Compound	Space group	Method	Result
Sr5In8I2O24	Cm	ML-r2SCAN meta-GGA	B0 104 GPa
(001)-oriented Fr4Sn3Ge9Au12 surface	P-4m2	ML-r2SCAN meta-GGA	workfunction 1.7 eV